# Learned estimates of DFT results for possibly hypothetical materials (not first-principles results)

We ran ML-r2SCAN meta-GGA on a (150)-oriented surface of orthorhombic YScSe₃ (Cmcm, No. 63) (from the bulk band edges) and found that its ionization energy is 5.69 eV. We ran ML-r²SCAN+U on a (100)-oriented surface of monoclinic VHf₂O₄ (C2/c, No. 15) (from the bulk band edges) and found that its ionization energy is 3.41 eV. When a (010)-oriented surface of monoclinic Ca₂Bi₂S₅ (P2₁/c, No. 14) (from the bulk band edges) is calculated with ML-HSE06 hybrid DFT, the ionization energy is 5.40 eV. We ran ML-r²SCAN+rVV10 on the (100) surface of BaGaInTe4 (P4/nbm) (from the bulk band edges) and found that its ionization energy is 5.61 eV. We ran ML-r²SCAN+rVV10 on a (100)-oriented surface of monoclinic BaAs₂O₄ (C2, No. 5) (from the bulk band edges) and found that its ionization energy is 5.85 eV. We ran ML-r²SCAN+U on a (201)-oriented surface of monoclinic Li₄Ni₃SnO₈ (C2/m, No. 12) (from the bulk band edges) and found that its ionization energy is 4.98 eV. When the (001) surface of TlBiF4 (P212121) (from the bulk band edges) is calculated with ML-HSE06 hybrid DFT, the ionization energy is 6.97 eV. When the (21-31) surface of CePdF6 (P-31c) (from the bulk band edges) is calculated with ML-HSE06 hybrid DFT, the ionization energy is 8.92 eV. We ran ML-r2SCAN meta-GGA on a (101̄1)-oriented surface of trigonal CaAl₂Ti₂O₈ (P3̄, No. 147) (from the bulk band edges) and found that its ionization energy is 7.99 eV. When a (101̄0)-oriented surface of hexagonal silver iodide (P6₃mc, No. 186) (from the bulk band edges) is calculated with ML-HSE06 hybrid DFT, the ionization energy is 6.49 eV. We ran ML-HSE06 hybrid DFT on a (010)-oriented surface of clinopyroxene CaMgGe₂O₆ (from the bulk band edges) and found that its ionization energy is 8.36 eV. We ran ML-HSE06 hybrid DFT on a (0001)-oriented surface of rhombohedral Lu₂Sn(SeO₄)₂ (R3̄m, No. 166) (from the bulk band edges) and found that its ionization energy is 6.12 eV. We ran ML-r2SCAN meta-GGA on a (0001)-oriented surface of hexagonal Mg₃ZnO₄ (P6̄m2, No. 187) (from the bulk band edges) and found that its ionization energy is 5.13 eV. We ran ML-HSE06 hybrid DFT on a (010)-oriented surface of monoclinic Cs₂Sn₂Se₅ (C2/c, No. 15) (from the bulk band edges) and found that its ionization energy is 5.23 eV. We ran ML-r²SCAN+rVV10 on a (101̄0)-oriented surface of trigonal ZnAl₆SiP₈ (P3m1, No. 156) (from the bulk band edges) and found that its ionization energy is 5.58 eV. When the (001) surface of KZn4P3 (P4/mmm) (from the bulk band edges) is calculated with ML-r²SCAN+rVV10, the ionization energy is 1.94 eV. When a (110)-oriented surface of tetragonal CuPdO₂ (I4₁22, No. 98) (from the bulk band edges) is calculated with ML-HSE06 hybrid DFT, the ionization energy is 6.20 eV. We ran ML-r2SCAN meta-GGA on a (010)-oriented surface of orthorhombic gallium(III) sulfide (Pbcn, No. 60) (from the bulk band edges) and found that its ionization energy is 6.53 eV. When the (010) surface of SrBiO2I (Cmcm) (from the bulk band edges) is calculated with ML-HSE06 hybrid DFT, the ionization energy is 6.76 eV. We ran ML-HSE06 hybrid DFT on the (10-14) surface of KBiO2 (R-3m) (from the bulk band edges) and found that its ionization energy is 4.36 eV. We ran ML-r²SCAN+U on a (110)-oriented surface of monoclinic MoGe₂O₆ (C2/c, No. 15) (from the bulk band edges) and found that its ionization energy is 6.11 eV. We ran ML-r2SCAN meta-GGA on a (111)-oriented surface of monoclinic tristrontium tungstate (C2/m, No. 12) (from the bulk band edges) and found that its ionization energy is 5.69 eV. When a (011̄2)-oriented surface of rhombohedral Al₃MoO₆ (R3, No. 146) (from the bulk band edges) is calculated with ML-HSE06 hybrid DFT, the ionization energy is 5.70 eV. When a (102)-oriented surface of monoclinic TlGeF₃ (P2₁/m, No. 11) (from the bulk band edges) is calculated with ML-HSE06 hybrid DFT, the ionization energy is 6.42 eV. When a (130)-oriented surface of monoclinic AgCrZrS₄ (C2/c, No. 15) (from the bulk band edges) is calculated with ML-HSE06 hybrid DFT, the ionization energy is 6.17 eV. We ran ML-HSE06 hybrid DFT on a (100)-oriented surface of monoclinic Sr₂ZnSbP (P2₁/m, No. 11) (from the bulk band edges) and found that its ionization energy is 3.26 eV. When the (0001) surface of SrCa2As2O8 (R-3) (from the bulk band edges) is calculated with ML-r2SCAN meta-GGA, the ionization energy is 5.43 eV. We ran ML-HSE06 hybrid DFT on a (011)-oriented surface of orthorhombic Dy₂PdGeO₆ (Imma, No. 74) (from the bulk band edges) (remark: 4f levels left out) and found that its ionization energy is 6.04 eV. When a (001)-oriented surface of monoclinic Ba₂AcNbO₆ (C2/m, No. 12) (from the bulk band edges) is calculated with ML-HSE06 hybrid DFT, the ionization energy is 3.57 eV. We ran ML-HSE06 hybrid DFT on a (201̄)-oriented surface of monoclinic Ca₂BiSbO₆ (C2/m, No. 12) (from the bulk band edges) and found that its ionization energy is 4.63 eV. We ran ML-r²SCAN+U on a (112̄)-oriented surface of monoclinic MnYF₅ (C2/c, No. 15) (from the bulk band edges) and found that its ionization energy is 6.58 eV. We ran ML-r2SCAN meta-GGA on a (211)-oriented surface of cubic Cs₂B₆H₆ (Fm3̄m, No. 225) (from the bulk band edges) and found that its ionization energy is 6.17 eV.